ML estimates for known or invented materials (not calculations).

rhombohedral lithium palladium oxide (Li8PdO6) (R-3) by ML-r2SCAN shifted to the HSE06 gap → refractive index at 589 nm (across c) 2.09
rhombohedral Ca2MnTi3(PO4)6 (R3) by ML-r2SCAN+U shifted to the HSE06 gap → refractive index at 589 nm (across c) 1.82
Fr2NiF4 (P4/mmm) by ML-r2SCAN shifted to the HSE06 gap → refractive index at 589 nm (across c) 1.57
Ba4Cu2WMoO12 (P4/m) by ML-r2SCAN shifted to the HSE06 gap → refractive index at 589 nm (across c) 2.34
MgAs2N4 (R-3m) by ML-r2SCAN+rVV10 shifted to the HSE06 gap → refractive index at 589 nm (across c) 2.17
Cs3Np2Cl9 (R-3c) by ML-r2SCAN+U+rVV10 shifted to the HSE06 gap → refractive index at 589 nm (across c) 1.75
rhombohedral lead plutonium oxide (PbPuO4) (R-3m) by ML-r2SCAN shifted to the HSE06 gap → refractive index at 589 nm (across c) 2.92
rhombohedral samarium yttrium sulfide (Sm3YS6) (R-3) by ML-r2SCAN+rVV10 shifted to the HSE06 gap → refractive index at 589 nm (across c) 2.44
La6SeO12 (R-3) by ML-r2SCAN shifted to the HSE06 gap → refractive index at 589 nm (across c) 2.06
trigonal silver cobalt protactinium oxide (AgCoPaO6) (P-31c) by ML-r2SCAN shifted to the HSE06 gap → refractive index at 589 nm (across c) 3.51
Bi3TeBr7 (P3m1) by ML-r2SCAN+rVV10 shifted to the HSE06 gap → refractive index at 589 nm (across c) 2.74
rhombohedral yttrium titanium tin oxide (Y4Ti3SnO14) (R-3m) by ML-r2SCAN shifted to the HSE06 gap → refractive index at 589 nm (across c) 2.17
rhombohedral AcHAt2 (R3m) by ML-r2SCAN+rVV10 shifted to the HSE06 gap → refractive index at 589 nm (across c) 2.39
tetragonal rubidium thallium chloride (RbTlCl4) (I41/a) by ML-r2SCAN+rVV10 shifted to the HSE06 gap → refractive index at 589 nm (across c) 1.81
SrSeO4 (I41/a) by ML-r2SCAN shifted to the HSE06 gap → refractive index at 589 nm (across c) 1.75
NdYSc2O6 (I-4m2) by ML-r2SCAN shifted to the HSE06 gap → refractive index at 589 nm (across c) 2.06